Surrogate-model predictions

ML-HSE06 gives the nearest-neighbour pair of S on the O sublattice and the Co_i defect in monoclinic HfO2 in P21/c (remark: shallow levels aren't counted) a transition level above valence band (+5/+4) of 1.18 eV. ML-estimated HSE06 gives a complex of gallium in place of one oxygen atom and a zinc atom at an interstitial site in wurtzite ZnO a complex binding energy with E_F at the conduction band's bottom of 1.95 eV. surrogate HSE06 predicts that a Cu_i interstitial beside a vacant Si site in 4H-SiC in P63mc (remark: shallow levels aren't counted) has a transition level above valence band (0/-1) of 1.6 eV. ML-estimated r2SCAN gives Ge_Be + V_Be complex [0] in wurtzite BeO a hopping barrier for long-range diffusion of 2.37 eV. surrogate HSE06 gives the S_O substitutional defect adjacent to the Mo_In substitutional defect in bixbyite In2O3 in Ia-3 a binding energy (positive if they attract) (Mo_In(+3) + S_O(+4) → Mo_In–S_O(+7)) of -3.21 eV. ML-estimated HSE06 predicts that H atom at an interstitial site in charge state -1 in WSe2 in P63/mmc (bulk 2H) has a migration barrier of 1.04 eV. estimated HSE06 gives interstitially diffusing W in charge state +1 in zinc-blende GaAs a kinetic barrier to long-range diffusion of 1.2 eV. surrogate r2SCAN predicts that W in interstitial configuration in charge state +1 in zinc-blende AlAs has a hopping barrier for long-range diffusion of 1.43 eV. ML-estimated HSE06 gives K at a site normally held by Zr paired with a single W atom replacing Zr at nearest-neighbour distance in HfZrO4 in Pc (an ordered alloy) (remark: shallow levels aren't counted) a -1/-2 ionization level above the VBM of 3.71 eV. ML-HSE06 predicts that Y on Ga's site next to a vacancy of Ga in β-Ga2O3 has a binding energy (positive if they attract) (between neutral defects) of 0.61 eV. surrogate HSE06 predicts that C on O's site next to interstitial O in α-quartz SiO2 (remark: shallow levels aren't counted) has a charge transition level (-2/-4) below the conduction band minimum of 0.57 eV. estimated HSE06 predicts that O occupying one N site immediately neighbouring Mn on the Al sublattice in 2H-AlN has a fixed-charge binding energy (q = -1) of 0.99 eV. ML-r2SCAN predicts that Lu on Al moving with a neighbouring V_Al, q = -3 in Al2O3 (corundum) has a migration enthalpy of 2.56 eV. ML-estimated HSE06 predicts that a N_i interstitial beside Te on the Ge site in diamond-cubic Ge has a binding energy (positive if they attract) (Te_Ge(+2) + N_i(-1) → Te_Ge–N_i(+1)) of 1.09 eV. ML-estimated HSE06 predicts that the nearest-neighbour pair of B substituting for Ge and the Na interstitial in zinc-blende SiGe (an ordered alloy) has a pair binding energy at total charge 0 of 0.29 eV. surrogate r2SCAN gives vacancy-mediated Li diffusion in Sc2O3 in Ia-3 (bixbyite, on Sc's site, paired with a vacancy of Sc, charge -5) a migration enthalpy of 1.93 eV. ML-HSE06 predicts that the 1NN complex of P substituting for Te with Sn substituting for Zn in cubic ZnTe has a complex binding energy with E_F at the valence band's top of 0.95 eV. ML-HSE06 predicts that a complex of the N-on-O substitution and Ba substituting for Zr at nearest-neighbour separation in baddeleyite (ZrO2) has a complex binding energy for total charge +5 of 1.69 eV. ML-estimated HSE06 predicts that an interstitial Ni atom adjacent to C on the Ga sublattice in wurtzite GaN has a complex binding energy, C_Ga(+1) + Ni_i(0) + e⁻ → C_Ga–Ni_i(0) of 1.54 eV. surrogate HSE06 gives the P_Mo-H_i complex in bulk 2H-MoS2 a binding energy (positive if they attract) (Fermi level at the valence band's top) of 1.16 eV. ML-HSE06 gives the W_Ti-Mn_i pair in rutile TiO2 a complex binding energy, W_Ti(+2) + Mn_i(+2) → W_Ti–Mn_i(+4) of -0.03 eV. ML-r2SCAN gives interstitial As atoms, q = -1 in tetragonal SrTiO3 a rate-limiting migration barrier of 1.09 eV. estimated HSE06 predicts that the F_Se-V_Se complex in zinc-blende ZnSe in F-43m has a pair binding energy at total charge +3 of -0.29 eV. ML-predicted HSE06 gives a nearest-neighbor pair of a Fe_i interstitial and substitutional selenium on the silicon sublattice in diamond cubic Si in Fd-3m (remark: shallow levels aren't counted) a thermodynamic +1/0 level above the valence band of 0.76 eV. ML-HSE06 predicts that Ca in place of one B atom next to Mg in place of one B atom in c-BAs (remark: shallow levels aren't counted) has a transition level above valence band (0/-1) of 0.71 eV. surrogate HSE06 gives the C_Si-Sr_Si pair in β-Si3N4 in P63/m (remark: shallow levels aren't counted) a E_C − ε(-1/-2) of 3.34 eV. surrogate HSE06 predicts that copper at a carbon site next to platinum replacing a carbon atom in diamond (C) has a binding energy (positive if they attract) (Cu_C(0) + Pt_C(0) → Cu_C–Pt_C(0)) of 5.59 eV. ML-HSE06 gives Be replacing a Hf atom paired with Zr substituting for Si in hafnon, HfSiO4 (remark: shallow levels aren't counted) an energy of the 0/-1 transition above the valence band top of 1.43 eV. surrogate r2SCAN gives the P_Ga–V_Ga complex carrying total charge -2 in zinc-blende GaSb a diffusion barrier of 1.9 eV. ML-estimated HSE06 predicts that the first-neighbour pair formed by Si substituting for N and one Ge atom in place of a host B atom in BN in F-43m has a binding energy in the neutral charge state of 4.66 eV. surrogate HSE06 gives interstitial F next to interstitial Ni in zinc-blende InP a charge-neutral pair binding energy of 0.78 eV.